# Neural-network predictions (not calculations)

Crystal	Space group	Method	Electron polaron effective mass [m₀]
Y3AlS6	Cmc21	ML-r²SCAN+rVV10 and r²SCAN	1.40
CaSn(VO4)2	C2/c	ML-r²SCAN	10.9